Pd3Pt2Nb (space group Cmmm) was studied in ML-r2SCAN, where its R at λ = 550 nm equals 63.6 %.

Within ML-r2SCAN, PtGeTe (space group P21/c) is found to have a R at λ = 550 nm of 52.9 %.

Within ML-r2SCAN+rVV10, LuCa2Se3 (space group Immm) is found to have a R at λ = 550 nm of 5.8 %.

SNiAl4 (space group Cmcm) was studied in ML-r2SCAN, where its R at λ = 550 nm equals 56.7 %.

Within ML-r2SCAN+rVV10, Y6PtTe3N2 (space group C2/m) is found to have a R at λ = 550 nm of 27.0 %.

Within ML-r2SCAN, Y10Mg6In15Sn9 (space group C2/m) is found to have a R at λ = 550 nm of 62.3 %.

SrGa2P2 (space group I4/mmm) was studied in ML-r2SCAN, where its R at λ = 550 nm equals 35.2 %.

Cu5Ge3 (space group Cmmm) was studied in ML-r2SCAN, where its R at λ = 550 nm equals 72.7 %.

Fe3Ga2InAl3Mn2Sc (space group P3m1) was studied in ML-r2SCAN, where its R at λ = 550 nm equals 50.9 %.

Within ML-r2SCAN, Y8Sb4Ru3Au (space group Cmcm) is found to have a R at λ = 550 nm of 44.9 %.

Within ML-r2SCAN, Ga16Ru7Sc6 (space group Fm-3m) is found to have a R at λ = 550 nm of 51.2 %.

Within ML-r2SCAN, Ag4MgSr2Ge3 (space group P-4m2) is found to have a R at λ = 550 nm of 51.6 %.